Output of a DFT surrogate.

crystal; symmetry; functional; effective mass of holes [m_e]
triclinic C12H20N2O6; P-1; ML-r2SCAN+rVV10; 9